Surrogate-model predictions

When a Pd₇Se₂(001) [P2₁/c]/TaS₂(0001) [P6₃/mmc] junction is calculated with surrogate r2SCAN+rVV10, the work of separation is 1.28 J/m^2.

When a BeS(110) [F4̄3m]/Xe(110) [Fm3̄m] junction is calculated with surrogate r2SCAN+rVV10, the work of separation is 0.14 J/m^2.

When a TmAu(100) [Pm3̄m]/VNi₃(112) [I4/mmm] junction is calculated with surrogate r2SCAN+rVV10, the work of separation is 3.53 J/m^2.

When a RuSb₂(110) [Pnnm]/TlSbTe₂(101̄4) [R3̄m] junction is calculated with surrogate r2SCAN+rVV10, the work of separation is 0.66 J/m^2.

We ran surrogate r2SCAN+rVV10 on a W(100) [Im3̄m]/InP(110) [F4̄3m] junction (remark: this method failed a lab check: work of separation) and found that its work of separation is 3.09 J/m^2.

We ran surrogate r2SCAN+rVV10 on Pmc21 InGaN2(100) [wurtzite (11-20)] on Cmcm Sr3Sn2O7(100) and found that its work of separation is 2.17 J/m^2.

We ran surrogate r2SCAN+rVV10 on P63/mmc Er(10-10) on Pnma ZrPtGe(001) and found that its work of separation is 3.55 J/m^2.

When R-3m KErS2(0001) on Fm-3m ThO2(111) is calculated with surrogate r2SCAN+rVV10, the work of separation is 0.25 J/m^2.

When a Be(0001) [P6₃/mmc]/Ga₂Te₅(100) [I4/m] junction is calculated with surrogate r2SCAN+rVV10 (remark: this method failed a lab check: work of separation), the work of separation is 0.44 J/m^2.

When a LiTl(110) [Pm3̄m]/TiAl(001) [P4/mmm] junction is calculated with surrogate r2SCAN+rVV10, the work of separation is 2.61 J/m^2.

We ran surrogate r2SCAN+rVV10 on a CoAl(110) [Pm3̄m]/AgCu₂PS₄(110) [Pmn2₁] junction (remark: this method failed a lab check: work of separation) and found that its work of separation is 1.42 J/m^2.

We ran surrogate r2SCAN+rVV10 on a FePt(001) [P4/mmm]/Ru(0001) [P6₃/mmc] junction and found that its work of separation is 5.11 J/m^2.